ML estimates for known or invented materials (not first-principles results)

Formula  Method  φBn [eV]
YTaO₄ (010) covered by Bi (0001)  ML-r²SCAN+rVV10 with HSE06 band edges  1.3
Ir(111) on KCl(001) (rock salt structure)  ML-r²SCAN+rVV10 with HSE06 band edges  3.6
Hf-terminated SrHfO₃ (010) covered by Os (0001)  ML-r²SCAN+rVV10 with HSE06 band edges  2.7
Tl(0001) on Zr-ended SrZrO3(010) (orthorhombic perovskite structure)  ML-r²SCAN+rVV10 with HSE06 band edges  1.7
Bi₂O₃ (010) covered by Mo (110)  ML-r²SCAN+rVV10 with HSE06 band edges  1.0
diamond-structured C (111) covered by Pb (111)  ML-r²SCAN+rVV10 with HSE06 band edges  3.8
MgGa₂O₄ (001) covered by Ag (111)  ML-r²SCAN+rVV10 with HSE06 band edges  1.5
V₂O₅ (001) covered by CuAu (101)  ML-r²SCAN+rVV10 with HSE06 band edges  0.5
Rh(111) on TiO2-ended BaTiO3(001) (cubic perovskite structure)  ML-r²SCAN+rVV10 with HSE06 band edges  0.3
YTaO₄ (010) covered by Pt₃Sn (111)  ML-r²SCAN+rVV10 with HSE06 band edges  1.6
PbWO₄ (101) covered by CuPd (110)  ML-r²SCAN+rVV10 with HSE06 band edges  2.2
W(110) on YAlO3(001) (orthorhombic perovskite structure)  ML-r²SCAN+rVV10 with HSE06 band edges  3.1
CaWO₄ (001) covered by Cr (110)  ML-r²SCAN+rVV10 with HSE06 band edges  1.1
zinc blende-structured BN (110) covered by Bi (0001)  ML-r²SCAN+rVV10 with HSE06 band edges  2.2
Al₂SiO₅ (001) covered by Sn (100)  ML-r²SCAN+rVV10 with HSE06 band edges  3.5
BaO (001) covered by TiN (001)  ML-r²SCAN+rVV10 with HSE06 band edges  0.3
NaTaO₃ (001) covered by Os (0001)  ML-r²SCAN+rVV10 with HSE06 band edges  0.6
SrHfO₃ (001) covered by Cu₃Au (111)  ML-r²SCAN+rVV10 with HSE06 band edges  2.3
CdF₂ (110) covered by Ta (110)  ML-r²SCAN+rVV10 with HSE06 band edges  0.0
LaOCl (001) covered by Pb (111)  ML-r²SCAN+rVV10 with HSE06 band edges  1.5
ZnAl₂O₄ (001) covered by Ca (111)  ML-r²SCAN+rVV10 with HSE06 band edges  1.2
CdF₂ (110) covered by Cd (0001)  ML-r²SCAN+rVV10 with HSE06 band edges  0.5
Mg-terminated KMgF₃ (001) covered by Hf (0001)  ML-r²SCAN+rVV10 with HSE06 band edges  3.3
MgTiO₃ (101̄4) covered by Rh (111)  ML-r²SCAN+rVV10 with HSE06 band edges  1.5
Co(0001) on LiGaO2(010) (β-NaFeO2 structure)  ML-r²SCAN+rVV10 with HSE06 band edges  1.5
Zr-terminated CaZrO₃ (010) covered by Tl (0001)  ML-r²SCAN+rVV10 with HSE06 band edges  2.0
WO₃ (1̄01) covered by NiAl (110)  ML-r²SCAN+rVV10 with HSE06 band edges  -0.1
BaO (110) covered by Pt (001)  ML-r²SCAN+rVV10 with HSE06 band edges  1.3
La₂SiO₅ (100) covered by Au (001)  ML-r²SCAN+rVV10 with HSE06 band edges  3.6
Cu3Au(111) on Li3PO4(010) (lithiophosphate structure)  ML-r²SCAN+rVV10 with HSE06 band edges  4.6
BeO (101̄0) covered by Ag (111)  ML-r²SCAN+rVV10 with HSE06 band edges  5.2
PbF₂ (110) covered by Rh (111)  ML-r²SCAN+rVV10 with HSE06 band edges  2.7